Learned estimates of DFT results for materials that may not exist (not calculations)

According to ML-HSE06, La4PTeSe2 (space group P2/m) has an estimated bandgap of 0.00 eV.
At the ML-r²SCAN level, Y4Si3 (space group I-43d) shows a plasma frequency of 0.62 eV.
According to ML-r2SCAN+rVV10, a (100)-oriented Ca2InThTe4 surface (space group I4/mmm) has an electron work function of 3.05 eV.
At the ML-r2SCAN+rVV10 level, AgGa2Te4 (space group P-42m) (remark: without LO-TO splitting) shows a highest-frequency Γ mode without LO–TO splitting of 213 cm^-1.
According to ML-r²SCAN, the (10-14) surface of Y2Mg2Ag15 (space group R-3m) has an E_surf of 1.01 J m⁻².
According to ML-r²SCAN, a (211)-oriented RbK2AuO2 surface (space group Pnnm) has a valence band maximum below the vacuum level of 2.38 eV.
At the ML-r²SCAN level, amorphous La13Ge64S23 (remark: a learned potential made the glass) shows an ε(0) of 24.2.
According to ML-r²SCAN, a (10-1)-oriented Zn3Mn2O6 surface (space group P21/c) has a valence band maximum below the vacuum level of 4.98 eV.